A fitted model's guesses for known or invented materials (not simulated directly)

Calculations on the Ti<sub>3</sub>Rh<sub>5</sub>/N-terminated diamond(001) metal-semiconductor junction with ML-r2SCAN with HSE06 band edges (remark: this method failed a lab check) yield an electron barrier of 3.41 eV.